At the ML-r2SCAN+rVV10 level, two-layer Ca$_{2}$N (remark: this method failed a lab check) shows a work of separation of 0.504 J/m².